Estimates, from a fitted model

# ML-estimated highest zone-center phonon frequency [THz]; ML-estimated isotropic shear modulus [GPa]; ML-estimated thermal conductivity [W/(m K)]; ML-estimated melting point [K]; ML-estimated atomic volume [Å³]
BaSc2MgY2O8: 21.0 84 2.4 2219 13.08
Zn0.94Ca0.06Te (F-43m, cubic): 6.40 20.6 4.6 1399 28.6
Ga3AsP2: 11.1 52 26 1526 21.0
YAl2F9: 20.8 51 5.1 1318 13.74
Fe0.96Co0.04F3: 18.5 31.0 4.4 1006 12.97
SrCa2Ag2O4: 16.4 40.4 1.7 1609 15.66
Hg0.15Zn0.85In2Te4: 5.48 16.6 1.4 1071 32.9
Gd4Ti6MoS3O27: 32.3 38.3 2.1 1433 13.03